Machine-learning estimates for known or invented materials.

* cubic Pr3InN in Pm-3m, neutral nitrogen vacancy, μ_N at the N-rich limit: ML-r2SCAN formation energy 4.06 eV
* Y(0001) on MoC(10−11) (tungsten carbide structure): ML-r2SCAN+rVV10 (remark: this method failed a lab check) work of separation 3.37 J/m²
* amorphous Si0.6Ge0.4O1.22N0.52 on GaN: ML-r2SCAN with hybrid band edges (remark: a learned potential made the glass; this method failed a lab check) electron barrier 2.12 eV
* Cd$_{15}$CaTe$_8$S$_8$(30$\bar{1}$) surface in No. 5: ML-r2SCAN surface energy 0.35 J/m²
* In$_{0.625}$Ga$_{0.375}$As$_{0.6875}$P$_{0.3125}$/ZnTe heterojunction, coherently strained to (110)-oriented InAs$_{0.025}$P$_{0.975}$: ML-HSE06 + spin-orbit coupling (remark: this method failed a lab check) electron barrier from the first layer into the second 1.29 eV
* Zr3C in Amm2, (100) surface: ML-r2SCAN work function 3.50 eV
* NiZn in Fd-3m, (100) surface: ML-r2SCAN surface energy 1.82 J/m²
* GaTi/HfO$_2$ stack: ML-r2SCAN (remark: a learned potential made the glass) unrelaxed work of separation 2.26 J/m²
* tetragonal WSi$_2$(110)/cubic CsPbBr$_3$(100) contact: ML-r2SCAN+rVV10 with HSE06 band edges (remark: this method failed a lab check) electron barrier 0.41 eV
* Ti$_2$ZrN in No. 65: ML-r2SCAN phonon-limited resistivity at 300 K 20.2 μΩ cm
* melt-quenched amorphous Ge$_{0.27}$Si$_{0.07}$Sb$_{0.27}$S$_{0.39}$: ML-r2SCAN+D3 (remark: a learned potential made the glass) formation energy -0.17 eV/atom
* ZnRbSiAs$_3$ in No. 12: ML-r2SCAN+rVV10 predicted band gap 0.76 eV
* melt-quenched amorphous Zr$_{0.06}$B$_{0.68}$N$_{0.12}$H$_{0.14}$ (ρ = 1.802 g/cm³): ML-r2SCAN (remark: a learned potential made the glass) static dielectric constant 10.7
* TcClF$_3$ in No. 14: ML-HSE06 with spin-orbit coupling predicted band gap 3.12 eV
* TaFeBiNaO$_6$ in No. 146: ML-r2SCAN+U bulk modulus 121 GPa
* SnYK$_2$I$_7$ in No. 8: ML-r2SCAN+rVV10 hole mass 1.10 m_e
* Ir$_2$Pd$_5$Fe in No. 55: ML-r2SCAN plasma frequency 3.75 eV
* Cr2Sc2C3 in R-3m: ML-r2SCAN predicted band gap 0.00 eV
* NaLaO$_2$(IO$_3$)$_2$·H$_2$O in No. 4: ML-r2SCAN+rVV10 hole mass 8.9 m_e
* TaZr$_3$Sn$_2$(11$\bar{2}$0) surface in No. 164: an ML model of the study of adsorption in HSE06+D4 (starting from r2SCAN's structures) adsorption energy of O by HSE06+D4 -3.16 eV
* Mo$_3$N$_4$ in No. 12: ML-r2SCAN phonon-limited resistivity at 300 K 62 μΩ cm
* Th$_2$La$_4$NaB$_3$Se$_3$N$_8$ in No. 2: ML-r2SCAN+rVV10 formation energy -1.80 eV per atom
* a-Mo$_{0.48}$Co$_{0.26}$B$_{0.2}$C$_{0.06}$: ML-r2SCAN (remark: a learned potential made the glass) formation energy 0.09 eV/atom
* Au(111)–Bi$_2$Se$_3$ monolayer interface: ML-r2SCAN+rVV10 with HSE06 band edges (remark: this method failed a lab check) electron barrier -0.69 eV
* Sb in No. 166, Ti at infinite dilution: ML-r2SCAN+rVV10 heat of solution from its element 0.70 eV
* Cmcm Hf3AlN(010) on P21/c TlAsS2(001): ML-r2SCAN+rVV10 with HSE06 band edges (remark: this method failed a lab check) electron barrier 1.08 eV
* Y$_3$B$_6$Ru$_{19}$Rh$_8$ in No. 99: ML-r2SCAN phonon-limited resistivity at 300 K 51 μΩ cm
* LaSb$_3$O$_9$(100) surface in No. 63, from the bulk band edges: ML-r2SCAN ionization energy 7.78 eV
* Lu$_2$OSe$_2$ in No. 129, pair of O_Se and Se_O antisite defects, charge: 0: ML-r2SCAN+rVV10 energy to exchange two nearby atoms 3.43 eV
* Hf$_2$Cu/CdTe(110) metal-semiconductor junction: ML-r2SCAN interface energy 0.41 J/m²
* a-Si17Sb48S35 (at.%): an ML model of a learned potential density 4.06 g/cm³
* CuCrNp$_2$As$_4$O$_{16}$ in No. 2: ML-r2SCAN hole mass 22.4 m_e